junction between In$_{0.4375}$Al$_{0.5625}$As$_{0.6875}$Sb$_{0.3125}$ and InAs grown on InAs(110); ML-HSE06 with spin–orbit coupling (remark: this method failed a lab check); electron barrier from the first layer into the second -0.73 eV
junction between AlAs and Ge$_{0.59375}$Si$_{0.40625}$ grown on Ge(110); ML-HSE06 with spin–orbit coupling (remark: this method failed a lab check); electron barrier from the first layer into the second -0.08 eV
junction between InP and In$_{0.75}$Ga$_{0.25}$As$_{0.3125}$P$_{0.6875}$ grown on GaAs(001); ML-HSE06 with spin–orbit coupling (remark: this method failed a lab check); electron barrier from the first layer into the second -0.05 eV
In0.6875Al0.3125P/In0.375Ga0.625As0.25P0.75 on GaAs(110); ML-HSE06 with spin–orbit coupling (remark: this method failed a lab check); electron barrier from the first layer into the second -0.11 eV